ML-r2SCAN predicts that Nd3Pt4Al4 (Immm) has a reflectivity at the dip wavelength of 42.8 %.
ML-r2SCAN predicts that Mg2ScTi3N6 (C2/m) has a reflectivity at the dip wavelength of 17.6 %.